ML-DFT (r2SCAN) predicts that hexagonal AgAu₄Bi intermetallic (P6/mmm, no. 191) has an interband part of Im ε(ω) at a photon energy of 3 eV of 10.
ML-DFT (r2SCAN) gives orthorhombic niobium silicide (Nb₆Si₅) (Ibam, no. 72) an interband part of Im ε(ω) at a photon energy of 3 eV of 16.